Machine-learning estimates, not calculations

formula & functional & remark & work of separation [J/m²] \\
\hline
bcc Cr(100) covered by orthorhombic AuSn$_4$(010) & ML-predicted r2SCAN+rVV10 & - & 2.64 \\
rhombohedral CaGa$_2$As$_2$(11-20) covered by tetragonal SrGa$_4$(112) & ML-predicted r2SCAN+rVV10 & this method failed a lab check: work of separation & 1.23 \\
Pm-3m NdCd(110) on Fm-3m Ag(111) & ML-predicted r2SCAN+rVV10 & - & 2.01 \\
4H-CdBr$_2$(0001) [4H polytype] covered by face-centered cubic Pb(100) & ML-predicted r2SCAN+rVV10 & this method failed a lab check: work of separation & 0.28 \\
orthorhombic Cr$_3$C$_2$(001) covered by CsCl-type TbMg(100) & ML-predicted r2SCAN+rVV10 & - & 3.67 \\
rhombohedral Bi$_2$Te$_3$(0001) covered by cubic FeNi$_3$(111) & ML-predicted r2SCAN+rVV10 & this method failed a lab check: work of separation & 1.45 \\
C2/m TaSb2(001) on Pm-3m TiRu(110) & ML-predicted r2SCAN+rVV10 & - & 3.95 \\
Hf(0001)–AlF$_3$(01−12) interface & ML-predicted r2SCAN+rVV10 & this method failed a lab check: a work of adhesion's change between two substrates & 1.06 \\
orthorhombic ZrTe$_5$(010) covered by A15 Nb$_3$Au(100) & ML-predicted r2SCAN+rVV10 & - & 1.94 \\
cubic NaBr(100) covered by hexagonal BN(0001) & ML-predicted r2SCAN+rVV10 & - & 0.26 \\
TiAl(101)–YPO$_4$(100) interface & ML-predicted r2SCAN+rVV10 & this method failed a lab check: a work of adhesion's change between two substrates & 0.98 \\
P42/mnm GeO2(100) on Pnma SrZnO2(001) & ML-predicted r2SCAN+rVV10 & - & 1.32 \\
P63/mmc Tm(0001) on R-3m NaRhO2(10-14) & ML-predicted r2SCAN+rVV10 & this method failed a lab check: work of separation & 3.76 \\
cubic perovskite KMgH$_3$(110) covered by trigonal Si$_3$N$_4$(10-10) & ML-predicted r2SCAN+rVV10 & - & 2.5 \\
emplectite BiCuS$_2$(001) covered by cubic MgAg(110) & ML-predicted r2SCAN+rVV10 & this method failed a lab check: work of separation & 1.17 \\
face-centered cubic Pt(111) covered by cubic YMg(111) & ML-predicted r2SCAN+rVV10 & - & 4.44 \\
Li(110)–bixbyite-structured In$_2$O$_3$(110) interface & ML-predicted r2SCAN+rVV10 & this method failed a lab check: a work of adhesion's change between two substrates & 2.66 \\
TiO$_2$(100) (P4$_2$/mnm) covered by cubic SrTe(100) & ML-predicted r2SCAN+rVV10 & - & 0.7 \\
tetragonal PdHg(110) covered by orthorhombic Cu$_3$Sn(021) & ML-predicted r2SCAN+rVV10 & - & 1.99 \\
I4/mmm Cs2HgO2(110) on P4mm BaTiO3(110) & ML-predicted r2SCAN+rVV10 & - & 0.68 \\
orthorhombic CdP$_2$(110) covered by monoclinic Lu$_2$WO$_6$(100) & ML-predicted r2SCAN+rVV10 & - & 0.94 \\
Im-3m W(110) on I4/mcm Ta2Ni(211) & ML-predicted r2SCAN+rVV10 & - & 5.43 \\
monoclinic Lu$_2$SiO$_5$(10-1) covered by tetragonal NbRu(110) & ML-predicted r2SCAN+rVV10 & this method failed a lab check: work of separation & 1.6 \\
trigonal SiO$_2$(10-10) covered by tetragonal MoO$_2$(100) & ML-predicted r2SCAN+rVV10 & this method failed a lab check: work of separation & 3.2 \\
B2 PrHg(111) covered by tetragonal MoO$_2$(101) & ML-predicted r2SCAN+rVV10 & - & 2.72 \\
B3 BeTe(110) covered by cubic HfRu(111) & ML-predicted r2SCAN+rVV10 & this method failed a lab check: work of separation & 2.11 \\
Fd-3m LaMg2(111) on Pm-3m NdHg(111) & ML-predicted r2SCAN+rVV10 & - & 1.83 \\
Pb(001)–CaZrO$_3$(001) interface & ML-predicted r2SCAN+rVV10 & this method failed a lab check: a work of adhesion's change between two substrates & 0.45 \\
Cu(001)–Si-terminated Mo$_5$Si$_3$(110) interface & ML-predicted r2SCAN+rVV10 & this method has passed no lab check, and failed one on pairs that react & 3.18 \\
rhombohedral CuAlO$_2$(01-12) covered by tetragonal AgIn$_5$Se$_8$(001) & ML-predicted r2SCAN+rVV10 & - & 0.46 \\
cubic CuI(100) covered by tetragonal BaTiO$_3$(110) & ML-predicted r2SCAN+rVV10 & - & 0.49 \\
rhombohedral double perovskite Ba$_2$BiSbO$_6$(0001) covered by hexagonal Ti(0001) & ML-predicted r2SCAN+rVV10 & this method failed a lab check: work of separation & 3.15 \\